Estimates for ideal, clean interfaces

We ran surrogate r2SCAN+rVV10 on orthorhombic CrB(010) on orthorhombic CaCl2(100) (remark: this method failed a lab check: work of separation) and found that its interfacial work of separation is 0.7 J m-2.
We ran surrogate r2SCAN+rVV10 on C15 ZrW2(110) on orthorhombic HfSi2(010) and found that its interfacial work of separation is 4.61 J m-2.